Estimated by a model fitted to DFT

Q: What does estimated HSE give for the Si_Al-Li_i associate in aluminium nitride?
A: The complex binding energy for neutral pair from neutral constituents (positive if bound) is 1.58 eV.

Task: estimate the ML-estimated HSE result for the P_Mo-Co_i associate in molybdenite (moly disulfide) (space group No. 194).
Answer: complex binding energy for P_Mo^- + Co_i^+ -> (P_Mo-Co_i)^0 (positive if bound) 0.76 eV